an ML model of the study of adsorption in HSE06+D4 (starting from r2SCAN's structures) predicts that the (210) surface plane of ScNpYRb3S6 (F-43m, no. 216) has a ΔE_ads(CO) at the HSE06-D4 level of -0.82 eV.
ML-r2SCAN+rVV10 with HSE06 band edges gives Y2SiO5(20-1) with a Nb2C(201) overlayer (remark: this method failed a lab check) an Ec − EF at the interface of 1.80 eV.
ML-r2SCAN+rVV10 with HSE06 band edges gives CdO(100) with a Ta(111) overlayer (remark: this method failed a lab check) an Ec − EF at the interface of -1.06 eV.
ML-r2SCAN+rVV10 gives a bilayer of TaFe2Te2 (remark: this method failed a lab check) a work of separation of 0.370 J m⁻².
ML-r2SCAN predicts that Mn solute in hcp Co at 600 K has a free energy of solute segregation to grain boundaries of -0.22 eV.
ML-r2SCAN with HSE06 band edges predicts that the interface between PdSb2 and InGaAs2(110) (remark: this method failed a lab check) has an Ec − EF at the interface of 0.14 eV.
ML-r2SCAN predicts that PdCu2Sn2 (C2/m) has a bare plasma frequency ωpl of 6.25 eV.
ML-r2SCAN predicts that Hf4SrSi3N2 (R-3m, no. 166) has a bulk modulus B of 130 GPa.
ML-r2SCAN with HSE06 band edges predicts that a sulfur self-interstitial (S_{i}) in In6TeS12 (R-3, no. 148) (remark: further charges may be stable) has a charge-state transition level (+1/0) referenced to the VBM of 0.81 eV.
ML-r2SCAN gives the (01-15) surface of Ti2B2C (R-3m) an E_vac − EF of 4.39 eV.
ML-r2SCAN+rVV10 with HSE06 band edges predicts that GeSb2Te4(0001) with a Cr(110) overlayer (remark: this method failed a lab check) has an Ec − EF at the interface of -0.11 eV.
an ML model of a dielectric-dependent hybrid with spin–orbit coupling predicts that the junction between BaHf0.75Ti0.25O3 and PbTiO3, (001) orientation, at the in-plane lattice constant of BaZr0.5Sn0.5O3 (remark: this method failed a lab check) has a conduction-band offset (second layer minus the first layer) of -0.95 eV.
ML-r2SCAN predicts that the (010) surface plane of CuMg2AlTe4 (copper magnesium aluminum telluride) (Pmn21, no. 31) has an E_vac − E_VBM of 5.38 eV.
ML-HSE06 with spin–orbit coupling gives the junction between Al0.0625Ga0.9375As0.5625Sb0.4375 and Al0.5625Ga0.4375Sb, (001) orientation, at the in-plane lattice constant of GaSb (remark: this method failed a lab check) a conduction-band offset (second layer minus the first layer) of 0.87 eV.
an ML model of the study of adsorption in HSE06 (starting from r2SCAN's structures) predicts that the (40-1) surface plane of Ca8GaGe2 (calcium gallium germanide) (C2/m, no. 12) has an adsorption energy E_ads of COOH calculated with the HSE06 hybrid functional of -2.50 eV.
ML-r2SCAN+rVV10 with HSE06 band edges gives BP(100) with a V2AlC(0001) overlayer (remark: this method failed a lab check) an Ec − EF at the interface of 0.99 eV.